Surrogate-model predictions

{"formula": "α-Al2O3", "case": "Mo on interstitial sites carrying total charge 0", "xc": "ML-r2SCAN", "activation energy for migration [eV]": 2.74}